Approximate values from a learned model for possibly hypothetical materials (not simulated directly).

When Ba2ErK3O7 (space group Pmmm, orthorhombic) is calculated with ML-r2SCAN meta-GGA, the bulk modulus is 60 GPa.
When Ga2O7Ti2(0 1 0) (space group C2/m, monoclinic) (from the bulk band edges) is calculated with ML-HSE06 hybrid DFT, the ionization energy is 8.47 eV.
When melt-quenched amorphous Mo0.68W0.28P0.04 is calculated with ML-r2SCAN meta-GGA (remark: a learned potential made the glass), the formation energy is 0.30 eV/atom.
We ran ML-r2SCAN meta-GGA on Ag2Au12Ge9NiSr6 (space group P-4m2, tetragonal) and found that its bulk modulus is 81 GPa.